Approximate values from a learned model for materials that may not exist (not simulated directly).

Task: estimate the ML-r²SCAN result for PdAu2F8 in P21/c (at 300 K).
Answer: phonon thermal conductivity for a grain size of 100 nm 1.55 W m-1 K-1

Q: What does ML-r²SCAN give for YTi2GeN5 in No. 19 (for T = 300 K)?
A: The phonon thermal conductivity for a grain size of 100 nm is 2.93 W m-1 K-1.

Q: What does ML-r²SCAN give for Sc6SeO12 in No. 148 (for T = 300 K)?
A: The phonon thermal conductivity for a grain size of 100 nm is 4.8 W m-1 K-1.

Q: What does ML-r²SCAN give for ScSb3O9 in No. 9 (for T = 300 K)?
A: The phonon thermal conductivity for a grain size of 100 nm is 7.1 W m-1 K-1.

Q: What does ML-r²SCAN+U give for KNiF3 in R-3m (at 300 K)?
A: The phonon thermal conductivity for a grain size of 100 nm is 2.35 W m-1 K-1.

Task: estimate the ML-r²SCAN result for DyP5 in No. 11 (for T = 300 K).
Answer: phonon thermal conductivity for a grain size of 100 nm 4.21 W m-1 K-1

Task: estimate the ML-r²SCAN result for Ba12B6PdAu2O15 in No. 12 (for T = 300 K).
Answer: phonon thermal conductivity for a grain size of 100 nm 0.85 W m-1 K-1

Q: What does ML-r²SCAN give for Rb3Ba2WReSiO12 in P-1 (at 300 K)?
A: The phonon thermal conductivity for a grain size of 100 nm is 0.68 W m-1 K-1.